compound & symmetry & method & VB1–VB2 splitting in the spin channel of the VBM [eV] \\
\hline
Br$_{8}$CdMn$_{3}$ & No. 166 & ML-r2SCAN+U+rVV10 & 0.001 \\
BaDy$_{2}$NiO$_{5}$ & No. 71 & ML-r²SCAN & 0.359 \\
MnMoO$_{8}$V$_{2}$ & No. 65 & ML-r2SCAN+U & 0.274 \\
Cl$_{8}$CsF$_{2}$Re & No. 2 & ML-r2SCAN+rVV10 & 0.112 \\